Estimated by a model fitted to DFT

According to surrogate r²SCAN+rVV10, titanium digermanide (010) grown on hexagonal carbon(0001) has a work of separation of 0.38 J/m².